Surrogate-model predictions for possibly hypothetical materials

| compound | space group | method | universal anisotropy factor A_U |
|---|---|---|---|
| tetragonal Ba₂Pt₂Ag | P4/mbm | ML-r²SCAN | 0.37 |